Surrogate-model predictions

compound; functional; remark; work of separation [J/m²]
orthorhombic Sr2PdO3(001) covered by orthorhombic ScGe(111); estimated r²SCAN+rVV10; this method failed a lab check: work of separation; 0.88
tetragonal AgGaS2(101) covered by cubic ErAs(100); estimated r²SCAN+rVV10; this method failed a lab check: work of separation; 0.93
Pnma ThSe2(001) on P63/mmc BaAgP(0001); estimated r²SCAN+rVV10; -; 1.14
hexagonal AlTi4N3(0001) covered by hexagonal NbGe2(10-10); estimated r²SCAN+rVV10; -; 3.93